# ML estimates for materials that may not exist

formula & theory & remark & conduction-band offset ΔEc (insulator minus the semiconductor) [eV] \\
\hline
a-Pr0.6Sc0.4O1.5 on a GaN substrate & ML-r²SCAN with hybrid band edges & a learned potential made the glass; this method failed a lab check; 4f levels left out & 1.59 \\